Estimates for ideal, clean interfaces

## Au(001)/LiAlO2(100) (γ-LiAlO2 structure) stack
ML-estimated r²SCAN+rVV10 results
remark: this method failed a lab check: a work of adhesion's change between two substrates
interfacial work of separation: 0.6 J/m^2